ML estimates for materials that may not exist:

Sr2VO4F in Pbcm was studied in ML-DFT-r2SCAN, where its me* equals 7.9 mₑ. Within ML-DFT-r2SCAN, Lu2Ge2O7 in Fd-3m is found to have a me* of 0.34 mₑ. K3PuNb3F22 in P-1 was studied in ML-r2SCAN+rVV10, where its me* equals 48 mₑ. K3Am2In6PtCl18 in I-4 was studied in ML-r2SCAN+rVV10, where its me* equals 7.3 mₑ. Fr2NaCrCl6 in Fm-3m was studied in ML-r2SCAN+U+rVV10, where its me* equals 2.39 mₑ. Se42H22N8O2 in C2 was studied in ML-r2SCAN+rVV10, where its me* equals 2.8 mₑ. NaCuHfSe2S in Cmcm was studied in ML-DFT-r2SCAN, where its me* equals 0.65 mₑ. Li2Ca3Cl8 in C2/m was studied in ML-r2SCAN+rVV10, where its me* equals 0.80 mₑ. Within ML-r2SCAN+U, SrV8O18 in P2/c is found to have a me* of 11.6 mₑ. Within ML-DFT-r2SCAN, LuTiNbO6 in Pna21 is found to have a me* of 4.0 mₑ. BaCs(SeO4)2 in P-1 was studied in ML-DFT-r2SCAN, where its me* equals 11.0 mₑ. Ca(XeF2)5(AsF6)2 in Fmmm was studied in ML-DFT-r2SCAN, where its me* equals 1.54 mₑ.